Surrogate-model predictions

estimated r²SCAN+rVV10 run on BaMg2As2(0001)/LiBr(110) stack finished: work of separation = 0.4 J/m²
estimated r²SCAN+rVV10 run on Cmcm SrSn(111) on Im-3m Fe(110) finished: work of separation = 2.2 J/m²
estimated r²SCAN+rVV10 run on Zr2InN(0001)/InP(111)A stack (remark: this method failed a lab check: work of separation) finished: work of separation = 3 J/m²
estimated r²SCAN+rVV10 run on NdGa2(0001)/Cr5B3(112) stack finished: work of separation = 3.8 J/m²
estimated r²SCAN+rVV10 run on HfTe2(0001)/BaO2H2(001) stack (remark: this method failed a lab check: work of separation) finished: work of separation = 0.3 J/m²
estimated r²SCAN+rVV10 run on P4/mbm V3B2(100) on I4/m Ga2Te5(121) (remark: this method failed a lab check: work of separation) finished: work of separation = 3.1 J/m²
estimated r²SCAN+rVV10 run on Co2FeGa(111)/GaAs(111)A stack (remark: this method failed a lab check: work of separation) finished: work of separation = 2.9 J/m²
estimated r²SCAN+rVV10 run on SrCaGe(100)/MgBe2N2(0001) stack finished: work of separation = 0.4 J/m²
estimated r²SCAN+rVV10 run on Fm-3m Ag(110) on Pnma Cr3C2(100) finished: work of separation = 2.6 J/m²
estimated r²SCAN+rVV10 run on Sm(0001)/VB2(10-12) stack finished: work of separation = 3.7 J/m²
estimated r²SCAN+rVV10 run on Cr3C2(100)/Rb2Se(110) stack (remark: this method failed a lab check: work of separation) finished: work of separation = 1.3 J/m²
estimated r²SCAN+rVV10 run on Pm-3m ScAl3(100) on I-42d CdSiAs2(110) (remark: this method failed a lab check: work of separation) finished: work of separation = 1.5 J/m²
estimated r²SCAN+rVV10 run on P-3m1 PtSe2(0001) on I41md TaAs(101) finished: work of separation = 0.9 J/m²
estimated r²SCAN+rVV10 run on Fm-3m Pd(111) on Pnma LaYO3(100) (remark: this method failed a lab check: work of separation) finished: work of separation = 1.6 J/m²
estimated r²SCAN+rVV10 run on Ni2Ge(001)/Nb3Au(100) stack finished: work of separation = 4.4 J/m²
estimated r²SCAN+rVV10 run on BaTe3(001)/YN(100) stack finished: work of separation = 0.5 J/m²
estimated r²SCAN+rVV10 run on R-3m Y2C(0001) on Pnma Sr2Ge(010) (remark: this method failed a lab check: work of separation) finished: work of separation = 1.4 J/m²
estimated r²SCAN+rVV10 run on CuInS2(103)/La2Pd2O5(100) stack finished: work of separation = 1.3 J/m²
estimated r²SCAN+rVV10 run on I-42d SiO2(101) on R-3m MgAl2Se4(0001) finished: work of separation = 0.9 J/m²
estimated r²SCAN+rVV10 run on LaBi(100)/Ti2O(0001) stack finished: work of separation = 2.1 J/m²
estimated r²SCAN+rVV10 run on Nb5N6(0001)/TbZn(111) stack finished: work of separation = 3.7 J/m²
estimated r²SCAN+rVV10 run on NbP(001)/Fe4N(100) stack finished: work of separation = 4.5 J/m²
estimated r²SCAN+rVV10 run on Li(110) coating on SiO2(110) (rutile type) (remark: this method failed a lab check: a work of adhesion's change between two substrates) finished: work of separation = 1.6 J/m²
estimated r²SCAN+rVV10 run on Rh(100)/Bi2GeO5(100) stack (remark: this method failed a lab check: work of separation) finished: work of separation = 2 J/m²
estimated r²SCAN+rVV10 run on KCl(110)/CrSi2(10-10) stack finished: work of separation = 1.1 J/m²
estimated r²SCAN+rVV10 run on Li(100)/Gd2Ti2O7(100) stack (remark: this method failed a lab check: work of separation) finished: work of separation = 1.9 J/m²
estimated r²SCAN+rVV10 run on I4/mmm Pt2Si(100) on P42/mnm TiO2(100) (remark: this method failed a lab check: work of separation) finished: work of separation = 0.7 J/m²
estimated r²SCAN+rVV10 run on β-W(110)/LaH2(110) stack finished: work of separation = 2.2 J/m²
estimated r²SCAN+rVV10 run on Rh(111) coating on rock salt-structured BaO(001) (remark: this method failed a lab check: a work of adhesion's change between two substrates) finished: work of separation = 1.1 J/m²
estimated r²SCAN+rVV10 run on MnTe(0001)/Sr2PdO3(001) stack finished: work of separation = 0.4 J/m²
estimated r²SCAN+rVV10 run on Co2FeAl(100)/ZrW2(111) stack finished: work of separation = 5.2 J/m²
estimated r²SCAN+rVV10 run on CoAl(110)/Y2S3(10-1) stack (remark: this method failed a lab check: work of separation) finished: work of separation = 1 J/m²